compound & functional & remark & estimated Tauc gap [eV] \\
\hline
amorphous Al62Ag19S19 & ML-r²SCAN with HSE06's shift & a learned potential made the glass; this method failed a lab check & 1.71 \\
Al-Y-Si-O glass (cation ratio Al:Y:Si = 48:30:22) & ML-r²SCAN with HSE06's shift & a learned potential made the glass; this method failed a lab check & 6.10 \\
Se-Ge-Ti glass (27 at.% Ge and 8 at.% Ti, balance Se) & ML-r²SCAN with HSE06's shift & a learned potential made the glass; this method failed a lab check & 1.62 \\
Sc$_{44.4}$Pb$_{4.9}$O$_{9.1}$N$_{41.6}$ glass & ML-r²SCAN with HSE06's shift & a learned potential made the glass; this method failed a lab check & 2.65 \\
Se-Si-S-In glass (26 at.% Si, 20 at.% S and 3 at.% In, balance Se) & ML-r²SCAN with HSE06's shift & a learned potential made the glass; this method failed a lab check & 2.34 \\
Y$_{21.9}$Ta$_{13.4}$O$_{61.5}$N$_{3.2}$ glass & ML-r²SCAN with HSE06's shift & a learned potential made the glass; this method failed a lab check & 4.54 \\
amorphous Si41Y31Al28 oxide & ML-r²SCAN with HSE06's shift & a learned potential made the glass; this method failed a lab check & 6.33 \\
Se-Te-Zr-S glass (31 at.% Te, 13 at.% Zr and 8 at.% S, balance Se) & ML-r²SCAN with HSE06's shift & a learned potential made the glass; this method failed a lab check & 0.96 \\
amorphous Bi51Ga29Te20 oxide & ML-r²SCAN with HSE06's shift & a learned potential made the glass; this method failed a lab check & 3.51 \\
La-Y-Al-Hf-O glass (cation ratio La:Y:Al:Hf = 30:27:23:20) & ML-r²SCAN with HSE06's shift & a learned potential made the glass; this method failed a lab check & 5.55 \\
Sb-Ge-Se glass (26 at.% Ge and 25 at.% Se, balance Sb) & ML-r²SCAN with HSE06's shift & a learned potential made the glass; this method failed a lab check & 0.27 \\
As-Se-In glass (32 at.% Se and 16 at.% In, balance As) & ML-r²SCAN with HSE06's shift & a learned potential made the glass; this method failed a lab check & 0.99 \\
Sb-Se-Ge glass (24 at.% Se and 11 at.% Ge, balance Sb) & ML-r²SCAN with HSE06's shift & a learned potential made the glass; this method failed a lab check & 0.27 \\
Se-Sb-Si glass (32 at.% Sb and 14 at.% Si, balance Se) & ML-r²SCAN with HSE06's shift & a learned potential made the glass; this method failed a lab check & 1.24 \\
Hf-Al-O glass (cation ratio Hf:Al = 65:35) & ML-r²SCAN with HSE06's shift & a learned potential made the glass; this method failed a lab check & 5.64 \\
amorphous Mg71Si29 oxide & ML-r²SCAN with HSE06's shift & a learned potential made the glass; this method failed a lab check & 5.20 \\